Approximate values: calculated results with some random noise added.

For the hexagonal BN (0001)/monoclinic ZnSiO₃ (110) heterojunction, the approximate r2SCAN+rVV10 with HSE06 band edges valence band step from ZnSiO₃ to BN is 2.94 eV.
The approximate r2SCAN+rVV10 with HSE06 band edges prediction for the valence band step from Cu₂S to CaF₂ of the fluorite CaF₂ (111)/tetragonal Cu₂S (102) heterojunction is about -4.8 eV.
Density functional theory with approximate r2SCAN+rVV10 with HSE06 band edges puts the valence band step from RbTbSe₂ to CuPN₂ for the chalcopyrite-type CuPN₂ (101)/rhombohedral RbTbSe₂ (10-14) heterojunction (remark: 4f levels left out) at -0.55 eV.
The approximate r2SCAN+rVV10 with HSE06 band edges data give the valence band step from CuInTe₂ to Sr₃Ti₂O₇ for the tetragonal Sr₃Ti₂O₇ (001)/chalcopyrite CuInTe₂ (001) heterojunction as -1.54 eV.
